Values estimated by a neural network

| Crystal | Space group | System | Method | Remark | Result |
|---|---|---|---|---|---|
| orthorhombic Pd7RhY2Al2 | Pmm2, no. 25 | (112) slab | ML-RPBE | - | adsorption energy of CO by RPBE -1.80 eV |
| orthorhombic ScNiO | Cmcm, no. 63 | - | ML-r²SCAN | - | energy of formation -2.10 eV/atom |
| orthorhombic Hf12OsRuAu2 | Immm, no. 71 | (001) slab | ML-r²SCAN | - | work function 3.71 eV |
| K(110)/matlockite-type LaOBr(001) | - | - | ML-r²SCAN+rVV10 | this method failed a lab check | work of separation 0.19 J/m² |
| orthorhombic Sc3PbSe | Pnma, no. 62 | - | ML-r²SCAN+rVV10 | - | estimated band gap 0.00 eV |
| interface between VPd3 and AlGaSb2(001) | - | - | ML-r²SCAN with HSE06 band edges | this method failed a lab check | electron barrier 0.54 eV |
| tetragonal Sc5Rh4As10 | P4/mbm, no. 127 | (110) slab | ML-r²SCAN | - | adsorption energy of OH by r2SCAN -1.53 eV |
| Tc-doped Cu at 450 K | - | - | ML-r²SCAN | - | free energy of segregation to grain boundaries -0.30 eV |
| interface between NbRh3 and Ga2AsSb(001) | - | - | ML-r²SCAN with HSE06 band edges | this method failed a lab check | electron barrier 0.20 eV |
| TaAs(001) (I4_1md) on top of AgCd2GaS4(100) (Pmn2_1) | - | - | ML-r²SCAN+rVV10 with HSE06 band edges | this method failed a lab check | electron barrier 0.41 eV |
| monoclinic NaCr5Se8 | C2/m, no. 12 | - | ML-r²SCAN | - | mean lattice thermal conductivity with one isotope of each element at 300 K by the Boltzmann equation in r2SCAN 1.97 W/(m K) |
| W2C(111) (Pbcn) on top of BAs(110) (F-43m), coincidence cell 3 | - | - | ML-r²SCAN+rVV10 with HSE06 band edges | this method failed a lab check | electron barrier 1.34 eV |
| monoclinic BiCuO2 | P2_1/m, no. 11 | Mg atom occupying a Cu lattice site | ML-HSE | further charges may be stable | transition level above valence band (+1/0) 1.82 eV |
| amorphous Si61La23Ta16 oxide | - | - | ML-r²SCAN | a learned potential made the glass | formation energy -3.11 eV/atom |
| monoclinic Zr3SnO8 | P2, no. 3 | (11-1) slab | ML-r²SCAN+rVV10 | - | ionization energy 6.93 eV |
| non-crystalline Se47As30Sb23 | - | - | ML-r²SCAN+D3 | a learned potential made the glass | formation energy -0.05 eV/atom |